Output of a DFT surrogate for real and hypothetical materials

* amorphous Ta40Nb34W19Pb7 oxide: ML-r2SCAN+rVV10 (remark: a learned potential made the glass) mass per unit volume 5.84 g cm⁻³
* Ti8RhBi2 (space group C2/m): ML-r2SCAN ΔEf -0.23 eV atom⁻¹
* Sm₂RuSi (space group #38): ML-r2SCAN ΔEf -0.62 eV atom⁻¹
* amorphous Si₀.₅₅Zr₀.₂₄Ta₀.₂₁O₀.₉₉N₀.₇₄: ML-r2SCAN+rVV10 (remark: a learned potential made the glass) mass per unit volume 4.93 g cm⁻³
* Cu₅₇Sc₁₀Co₇P₂₆ glass (at.%): ML-r2SCAN (remark: a learned potential made the glass) mass per unit volume 6.63 g cm⁻³
* NbRu₃(30-31) surface (space group #187): ML-r2SCAN *OH adsorption energy ΔE from r2SCAN -1.43 eV
* BiAlSeO2 (space group Pnma): ML-HSE06 predicted band-gap energy 2.17 eV
* MoCu₃Fe₂ (space group #194): ML-r2SCAN Drude plasma frequency calculated with r2SCAN 3.38 eV